Learned estimates of DFT results for real and hypothetical materials (not first-principles results):

At the ML-r²SCAN with hybrid band edges level, an a-Ba0.7Zr0.3O1.3/InP gate stack (remark: a learned potential made the glass; this method failed a lab check) shows a band offset CBM(Ba0.7Zr0.3O1.3) − CBM(InP) of 2.10 eV.
According to ML-r2SCAN meta-GGA, Er(SO4)(OH) [P212121] has a me* of 1.52 m0.
According to an ML model of the study of a defect (r²SCAN+rVV10, against HSE06's band edges), the H_i defect in O3SnZr [R-3, rhombohedral] (remark: further charges may be stable) has a defect formation energy at mid-gap under the most favorable growth conditions of 1.40 eV.
According to ML-r2SCAN meta-GGA, the (0001) surface of KBaAu2Sb2 [P-3m1] has a vacuum work function of 1.36 eV.
At the ML-r2SCAN meta-GGA level, GaNiRhY2 [I4/mmm, tetragonal] shows a modulus of elasticity in shear of 32.7 GPa.
At the ML-r2SCAN meta-GGA level, the (0001) surface of Ba3LaN3 [P63/mmc] shows an ionisation energy of 1.80 eV.
At the ML-r2SCAN meta-GGA level, Al3Fr3H11Tl [P4_2/mmc, tetragonal] shows a me* of 0.54 m0.
At the ML-HSE06 + spin-orbit coupling level, InxGa1−xAs (x = 0.5625)/Al0.25Ga0.75As0.375P0.625, strained to In0.625Al0.375As (001) (remark: this method failed a lab check) shows a band offset VBM(In0.5625Ga0.4375As) − VBM(Al0.25Ga0.75As0.375P0.625) of 0.05 eV.
At the ML-r2SCAN meta-GGA level, Ti8Cr3Cd2GaC7 [Immm] shows a modulus of elasticity in shear of 111 GPa.
At the ML-r²SCAN+rVV10 level, NiI2 (2L) (remark: this method failed a lab check) shows a separation work of 0.228 J m⁻².
At the ML model of a dielectric-dependent hybrid + spin-orbit coupling level, YLuO3/LaScO3, strained to PbSn0.5Ti0.5O3 (001) (remark: this method failed a lab check) shows a band offset VBM(YLuO3) − VBM(LaScO3) of 0.42 eV.
At the ML-r2SCAN meta-GGA level, ordered Hg0.5Cd0.5Sb [P2_12_12_1, orthorhombic] shows a low-frequency dielectric constant of 32.2.
According to an ML model of a learned potential, a-Si–Al–Ti–O–N (20.6 at.% Si, 9.2 at.% Al, 7 at.% Ti, 51.9 at.% O and 11.4 at.% N) has a mass per unit volume of 2.73 g/cm³.
According to ML-r²SCAN with HSE06's shift, amorphous Fe37Hf35Ba28 oxynitride with 30% N (remark: a learned potential made the glass; this method failed a lab check) has a predicted optical band gap (Tauc) of 3.35 eV.
According to ML-r2SCAN meta-GGA, a neutral Te vacancy in NaLi3Ge4BiTe5S2 [P-1] (Te-rich) has a defect formation energy of 1.22 eV.
According to ML-r2SCAN meta-GGA, a-SiO2/(Ca,Mo)Ox/a-HfO2 (Ca:Mo = 50:50 in the interlayer) (remark: a learned potential made the glass; this method failed a lab check; the HfO2 is largely crystalline) has a threshold-voltage change (ΔVTH) of -0.518 V.